formula	space group	functional	mean electron effective mass [electron masses]
monoclinic CrMgO12P4	C2	ML-r2SCAN+U	12.9
monoclinic I11Mn2Rb7	Cc	ML-r2SCAN+U+rVV10	1.57
monoclinic AgCl5TlY	C2/c	ML-r2SCAN+rVV10	1.16
monoclinic Cs2S2O3·H2O	C2/m	ML-r²SCAN	1.61
Ag2CdGeTeSe3	Cm	ML-r2SCAN+rVV10	0.079
triclinic Cs3F9In2	P-1	ML-r2SCAN+rVV10	0.59
Sr2LaCoO5	P21/m	ML-r2SCAN+U	27.3
monoclinic Cr2F6NP	Cm	ML-r2SCAN+rVV10	6.9
tetragonal Ag2BeGeSe4	I-4	ML-r2SCAN, without spin-orbit coupling, over all directions	0.155
tetragonal CdF2I2K2	I4/mmm	ML-r2SCAN+rVV10	0.42
orthorhombic CoLi4O6Pt	Immm	ML-r2SCAN+U	5.4
orthorhombic AlAsSe	Pnna	ML-r2SCAN+rVV10	0.47